{"formula": "ScC2Ni4Ge4", "sg": "Immm", "xc": "ML-r²SCAN", "interband ε2 (0.75 eV)": 32.0}